Machine-learning estimates, not calculations

rhombohedral KHoS<sub>2</sub>(10-14) on top of tetragonal AgInS<sub>2</sub>(110) by ML-estimated r2SCAN+rVV10 => work per unit area to separate the interface into two free surfaces 0.69 J m⁻²
Ba(110) on NaCl(110) (rock salt structure) by ML-estimated r2SCAN+rVV10 (remark: this method failed a lab check: a work of adhesion's change between two substrates) => reversible work per unit area to separate the interface into two free surfaces 0.48 J m⁻²
cubic CdSe(110) on top of trigonal BaMg<sub>2</sub>Sb<sub>2</sub>(0001) by ML-estimated r2SCAN+rVV10 => work per unit area to separate the interface into two free surfaces 0.7 J m⁻²
rhombohedral Y<sub>2</sub>C(10-14) on top of α-Ta(110) by ML-estimated r2SCAN+rVV10 => work per unit area to separate the interface into two free surfaces 2.69 J m⁻²
Im-3m Mo(110) on Pm-3m TmAu(110) by ML-estimated r2SCAN+rVV10 => work per unit area to separate the interface into two free surfaces 3.3 J m⁻²
rhombohedral lithium cobalt oxide (0001) on an orthorhombic InGaN2 (010) [wurtzite (10-10)] substrate by ML-estimated r2SCAN+rVV10 => work per unit area to separate the interface into two free surfaces 1.46 J m⁻²
CuAu(101)/La<sub>2</sub>SiO<sub>5</sub>(−101) (X1 oxyorthosilicate type) interface by ML-estimated r2SCAN+rVV10 (remark: this method failed a lab check: a work of adhesion's change between two substrates) => reversible work per unit area to separate the interface into two free surfaces 0.93 J m⁻²
cubic SrMg(111) on top of hexagonal Cd(0001) by ML-estimated r2SCAN+rVV10 => work per unit area to separate the interface into two free surfaces 1.36 J m⁻²
P42/mnm IrO2(101) on F-43m CdS(110) by ML-estimated r2SCAN+rVV10 (remark: this method failed a lab check: work of separation) => work per unit area to separate the interface into two free surfaces 0.92 J m⁻²
R-3c LaCuO3(10-14) on Pm-3m Ba3SnO(110) by ML-estimated r2SCAN+rVV10 => work per unit area to separate the interface into two free surfaces 1.82 J m⁻²
tetragonal Rb<sub>2</sub>HgO<sub>2</sub>(110) on top of orthorhombic MoO<sub>3</sub>(100) by ML-estimated r2SCAN+rVV10 => work per unit area to separate the interface into two free surfaces 0.31 J m⁻²
cubic TiRu(110) on top of rhombohedral ZnPdF<sub>6</sub>(01-12) by ML-estimated r2SCAN+rVV10 (remark: this method failed a lab check: work of separation) => work per unit area to separate the interface into two free surfaces 5 J m⁻²
CrSi2-type NbGe<sub>2</sub>(10-10) on top of body-centered cubic Nb(110) by ML-estimated r2SCAN+rVV10 => work per unit area to separate the interface into two free surfaces 3.61 J m⁻²
Au(111) on ZrSi2(001) (C49 structure) by ML-estimated r2SCAN+rVV10 (remark: this method has passed no lab check, and failed one on pairs that react) => reversible work per unit area to separate the interface into two free surfaces 2.52 J m⁻²
monoclinic Ni<sub>3</sub>Sn<sub>4</sub>(001) on top of double perovskite Ca<sub>3</sub>WO<sub>6</sub>(10-1) by ML-estimated r2SCAN+rVV10 (remark: this method failed a lab check: work of separation) => work per unit area to separate the interface into two free surfaces 1.01 J m⁻²
Ag(001)/RuO<sub>2</sub>(100) (rutile type) interface by ML-estimated r2SCAN+rVV10 (remark: this method has passed no lab check, and failed one on pairs that react) => reversible work per unit area to separate the interface into two free surfaces 1.31 J m⁻²
Fd-3m Bi2Ir2O7(111) on P63/mmc Mg(0001) by ML-estimated r2SCAN+rVV10 => work per unit area to separate the interface into two free surfaces 3.07 J m⁻²
Be(0001)/TiSi-terminated Ti<sub>5</sub>Si<sub>3</sub>(0001) (Mn5Si3 type) interface by ML-estimated r2SCAN+rVV10 (remark: this method has passed no lab check, and failed one on pairs that react) => reversible work per unit area to separate the interface into two free surfaces 3 J m⁻²
Cmcm YGe(001) on Fm-3m Ir(110) by ML-estimated r2SCAN+rVV10 => work per unit area to separate the interface into two free surfaces 3.97 J m⁻²
NaCl-type LaBi(100) on top of tetragonal Nb<sub>5</sub>Si<sub>3</sub>(110) by ML-estimated r2SCAN+rVV10 => work per unit area to separate the interface into two free surfaces 1.96 J m⁻²
cubic ZrRu(100) on top of cubic NiMnSb(100) by ML-estimated r2SCAN+rVV10 => work per unit area to separate the interface into two free surfaces 3.89 J m⁻²
hexagonal close-packed Os(0001) on top of tetragonal BaTiO<sub>3</sub>(110) by ML-estimated r2SCAN+rVV10 (remark: this method failed a lab check: work of separation) => work per unit area to separate the interface into two free surfaces 1.35 J m⁻²
body-centered cubic Na(111) on top of hexagonal AuSn(0001) by ML-estimated r2SCAN+rVV10 => work per unit area to separate the interface into two free surfaces 1.81 J m⁻²
W(110)/Ti<sub>2</sub>N(101) (anti-rutile type) interface by ML-estimated r2SCAN+rVV10 (remark: this method has passed no lab check, and failed one on pairs that react) => reversible work per unit area to separate the interface into two free surfaces 3.72 J m⁻²
CuPd(110)/Pd<sub>2</sub>Si(10−11) (Fe2P type) interface by ML-estimated r2SCAN+rVV10 (remark: this method has passed no lab check, and failed one on pairs that react) => reversible work per unit area to separate the interface into two free surfaces 3.1 J m⁻²
tetragonal Nb<sub>5</sub>Se<sub>4</sub>(110) on top of cubic MgAu(100) by ML-estimated r2SCAN+rVV10 => work per unit area to separate the interface into two free surfaces 1.42 J m⁻²
cubic TmMg(110) on top of anti-K2NiF4-type Ca<sub>4</sub>P<sub>2</sub>O(001) by ML-estimated r2SCAN+rVV10 (remark: this method failed a lab check: work of separation) => work per unit area to separate the interface into two free surfaces 1.07 J m⁻²
I-42m Cu2CdGeTe4(001) on Fm-3m ScN(100) by ML-estimated r2SCAN+rVV10 => work per unit area to separate the interface into two free surfaces 0.92 J m⁻²
tetragonal Ba<sub>2</sub>ZnN<sub>2</sub>(001) on top of cubic ZnGa<sub>2</sub>O<sub>4</sub>(100) by ML-estimated r2SCAN+rVV10 => work per unit area to separate the interface into two free surfaces 1.95 J m⁻²
R-3m B13C2(01-12) on P63/mmc TaS2(0001) by ML-estimated r2SCAN+rVV10 => work per unit area to separate the interface into two free surfaces 1.89 J m⁻²
orthorhombic Bi<sub>2</sub>SiO<sub>5</sub>(100) on top of cubic BeSe(110) by ML-estimated r2SCAN+rVV10 => work per unit area to separate the interface into two free surfaces 1.3 J m⁻²
hexagonal NdGa<sub>2</sub>(10-12) on top of cubic AlSb(110) by ML-estimated r2SCAN+rVV10 (remark: this method failed a lab check: work of separation) => work per unit area to separate the interface into two free surfaces 1.51 J m⁻²